These calculated values have been blurred a little, so none is exact

According to approximate DFT-HSE06, V_Al-Y_Al in 2H-aluminum nitride (remark: Y_Al–v_Al can rearrange into a lower defect; v_Al can rearrange into a lower defect) has a binding energy (neutral pair from neutral constituents, positive means attraction) of -0.31 eV. According to approximate DFT-HSE06, Cᵢ-B_C in 4H-silicon carbide (space group P6₃mc, No. 186) (remark: B_C–C_i(+3) has rearranged away from the named sites) has a binding energy (B_C⁺¹ + Cᵢ⁺² -> (B_C-Cᵢ)⁺³, positive means attraction) of 5.35 eV.